Estimates, from a fitted model

Columns: ML-estimated fusion temperature [K]; ML-estimated shear modulus [gigapascals]; ML-estimated characteristic Debye temperature [K]; ML-estimated volume per atom [Å^3]; ML-estimated coefficient of thermal expansion [10⁻⁶ K⁻¹]
K₂Br₆S = 768, 7.8, 150, 30.6, 39
Ba₃SrF₈ = 1552, 27.1, 299, 18.77, 21
Cs₂SBr₆ = 811, 7.0, 124, 33.8, 42
BaLi2Sb4Se8 = 940, 16.0, 194, 26.8, 20
Nd0.1Gd0.9S1.007O0.015 = 2400, 47.8, 269, 21.8, 13
In2P3Cl21 = 346, 5.3, 158, 28.1, 29
SnMgAg₂S₄ = 1198, 15.8, 226, 23.5, 5.0
V2W = 2446, 62, 352, 14.51, 6.9
Rb₂SCl₆ = 759, 8.1, 177, 27.2, 40
ErHgI5 = 736, 6.4, 96.6, 41.0, 23
Cs0.8K0.2Cl = 888, 8.9, 168, 35.8, 45
Ga₂CrNd₆Sr₂O₁₇ = 1891, 59, 408, 13.59, 10
Al₃Ca₂F₁₃ = 1257, 42.6, 522, 13.01, 7.1
Si₂GePbO₇ = 1316, 52, 429, 12.78, 6.9
Ca₀.₅Sr₀.₅F₂ = 1548, 36.7, 420, 14.88, 19
Ba₂CdF₆ = 1372, 27.4, 282, 16.42, 17